# Approximate values from a learned model for real and hypothetical materials (not simulated directly)

crystal, space group, case, method, result
KRb5BaSi8O20, P-1, -, ML-r²SCAN, "average LTC at room temperature excluding isotope scattering, from r2SCAN Boltzmann transport calculations 0.8 W m-1 K-1"
monoclinic ordered SrSn0.0625Ge0.9375O3, "C2/c, No. 15", at 300 K, ML-r²SCAN, isotopically pure κ_ph 4 W m-1 K-1
SrCuScTe3, Cmcm, -, ML-r2SCAN+rVV10, "average LTC at room temperature excluding isotope scattering, from r2SCAN Boltzmann transport calculations 1.6 W m-1 K-1"
triclinic GaCCl6F, "P-1, No. 2", at 300 K, ML-r2SCAN+rVV10, isotopically pure κ_ph 0.5 W m-1 K-1
monoclinic Ge(SO3)2, "P21/c, No. 14", at 300 K, ML-r²SCAN, isotopically pure κ_ph 8 W m-1 K-1
orthorhombic NaTiAsO4, "Cmcm, No. 63", at 300 K, ML-r2SCAN+U, isotopically pure κ_ph 3 W m-1 K-1
monoclinic NaGaCr2O8, "C2/m, No. 12", at 300 K, ML-r²SCAN, isotopically pure κ_ph 2.3 W m-1 K-1
cubic Sr2RuH6, "Fm-3m, No. 225", -, ML-r²SCAN, "average LTC at room temperature excluding isotope scattering, from r2SCAN Boltzmann transport calculations 16 W m-1 K-1"